Machine-learning estimates, not calculations

When Cr on C's site next to Sn on Si's site in 4H-SiC (space group P63mc) is calculated with surrogate HSE06 (remark: shallow levels aren't counted), the (0/−) charge transition level above the VBM is 2.84 eV.